SbRu2C6Br7O6 (space group P2_1/c), ML-estimated volume per atom: 23 Å³/atom (RT)
Ta0.3Ti0.7Ge0.98, ML-estimated compression modulus: 157 GPa (RT)
Li2Ti2NiInSi2 (P-4m2), ML-estimated Debye temperature: 415 K (RT)
YRu4Te12, ML-estimated compression modulus: 86 GPa (RT)
Tb1.7Dy0.3O3 [Ia-3], ML-estimated bandgap: 4.52 electron-volts (RT)
Hf5GaSi3 (space group P6_3/mcm), ML-estimated lattice constant a: 7.05 angstroms (RT)
Li3Ag3W2O6F6 (R-3), ML-estimated lattice constant c: 10.90 Angstrom (RT)
Sc3Mn6MgBi5O24, ML-estimated thermal expansion coefficient: 8.6 ppm/K (RT)